Surrogate-model predictions

hexagonal NbSe<sub>2</sub>(0001)/orthorhombic Ir<sub>3</sub>Si<sub>4</sub>(100) interface by ML-r2SCAN+rVV10 → work of separation 1.2 J/m²
α-BaCu<sub>2</sub>S<sub>2</sub>(101)/A-type Nd<sub>2</sub>O<sub>3</sub>(0001) interface by ML-r2SCAN+rVV10 → work of separation 0.98 J/m²
bcc Nb(100)/tetragonal Ti<sub>5</sub>Si<sub>4</sub>(001) interface by ML-r2SCAN+rVV10 → work of separation 4.31 J/m²
Pm-3m ScPt3(110) on Cmcm YGe(010) by ML-r2SCAN+rVV10 → work of separation 4.12 J/m²
cubic InAs(110)/cubic Bi<sub>2</sub>Sn<sub>2</sub>O<sub>7</sub>(110) interface by ML-r2SCAN+rVV10 → work of separation 0.63 J/m²
hexagonal YGa<sub>2</sub>(0001)/CsCl-type HoHg(110) interface by ML-r2SCAN+rVV10 → work of separation 2.29 J/m²
bcc Ta(110)/GaSe(0001) [P6<sub>3</sub>/mmc] interface by ML-r2SCAN+rVV10 (remark: this method failed a lab check: work of separation) → work of separation 1.71 J/m²
rhombohedral KPrO<sub>2</sub>(10-14)/tetragonal ZnGa<sub>2</sub>S<sub>4</sub>(100) interface by ML-r2SCAN+rVV10 → work of separation 0.56 J/m²